# Neural-network predictions for real and hypothetical materials

Calculations on the (001) surface of SrScO3 (space group Pnma) with ML-r²SCAN yield a work function of 5.62 eV.

With an ML model of a dielectric-dependent hybrid + SOC, we obtain for β-In0.25Ga1.75O3/β-AlGaO3 on β-In0.25Ga1.75O3(010) (remark: this method failed a lab check) an electron barrier from the first layer into the second of 1.21 eV.

Calculations on Li₃ThFe₂ (space group P6/mmm, #191) with ML-r²SCAN yield a plasma frequency of 2.45 eV.

With ML-r2SCAN+U, we obtain for a neutral strontium-site vacancy (V_Sr) in Sr₃Mn₄O₁₂ (space group Pmm2, #25) (Sr-rich) a defect formation energy of 9.78 eV.

With ML-r²SCAN, we obtain for TaNb₆Ge (space group I4₁/amd, #141) an energy of formation of -0.14 eV per atom.

Calculations on amorphous Ga₄₁Se₄₂Te₁₇ with ML-r²SCAN (remark: a learned potential made the glass) yield a static dielectric constant of 13.2.

Calculations on a Bi₂C₂O₇(10-2) slab (space group P2₁/c, #14) with ML-r²SCAN yield an ionization potential of 6.31 eV.

Calculations on Ca₂MnIr₂In₃ (space group Cm, #8) with ML-r²SCAN yield a plasma frequency of 3.26 eV.

Calculations on cubic ZrN(100) deposited on orthorhombic Cu₃Ge(100) with ML-r2SCAN+rVV10 (remark: this method failed a lab check) yield a work of separation of 1.97 J/m².

Calculations on Li₄ZrRuO₆ (space group P1, #1) with ML-HSE yield a predicted band gap of 1.88 eV.

With ML-r²SCAN, we obtain for Rb2LiVS4 (space group Fddd) (remark: without LO-TO splitting) a top optical phonon of 521 cm⁻¹.

Calculations on Ba₂NbWN₅ (space group Cmc2₁, #36) with ML-evGW0 yield a predicted band gap of 3.03 eV.

With ML-r2SCAN+rVV10, we obtain for amorphous Al₁₉Sb₁₆Se₆₅ (remark: a learned potential made the glass) a formation energy of -0.48 eV/atom.

Calculations on amorphous Ti₀.₅₃Hf₀.₂₇Ta₀.₂O₂.₁ with ML-r2SCAN with HSE06's shift (remark: a learned potential made the glass; this method failed a lab check) yield a predicted Tauc gap of 4.20 eV.

With an ML model of a learned potential, we obtain for amorphous Sb16Ge14S56Si14 a density of 2.94 g/cm³.

Calculations on the GaAs₀.₃₁₂₅P₀.₅₆₂₅Sb₀.₁₂₅–AlP heterointerface, strained to GaAs (001) with ML-HSE06 + SOC (remark: this method failed a lab check) yield a hole barrier from the first layer into the second of 0.91 eV.